Output of a DFT surrogate for known or invented materials:

With ML-DFT (r2SCAN), we obtain for a single Pd ↔ Fe site swap in FePdSb4 (P2/m) (charge: 0) a ΔE for site exchange of a nearby atom pair of 0.64 eV.
With ML-DFT (r2SCAN), we obtain for a single Ir ↔ Ni site swap in Sr2NiIrAl4 (Amm2) (charge: 0) a ΔE for site exchange of a nearby atom pair of 0.47 eV.
Calculations on a single B ↔ Cr site swap in CrB2 (P6222) (charge: 0) with ML-DFT (r2SCAN) yield a ΔE for site exchange of a nearby atom pair of 5.63 eV.
With ML-DFT (r2SCAN), we obtain for a single Al ↔ Ti site swap in Ti3Al (P63/mmc) (charge: 0) a ΔE for site exchange of a nearby atom pair of 1.04 eV.
With ML-DFT (r2SCAN), we obtain for Y and La on each other's sites in LaY3O6 (Ia-3) (charge: 0) a ΔE for site exchange of a nearby atom pair of -0.17 eV.
With ML-r2SCAN+U, we obtain for Al and Te on each other's sites in PbAlTeO6 (P-31c) (charge: 0) a ΔE for site exchange of a nearby atom pair of 0.91 eV.
Calculations on a single Bi ↔ Hf site swap in Bi12HfO20 (I23) (charge: 0) with ML-DFT (r2SCAN) yield a ΔE for site exchange of a nearby atom pair of 1.06 eV.
With ML-DFT (r2SCAN), we obtain for a single Al ↔ Fe site swap in FeAl (P4/mmm) (charge: 0) a ΔE for site exchange of a nearby atom pair of 1.01 eV.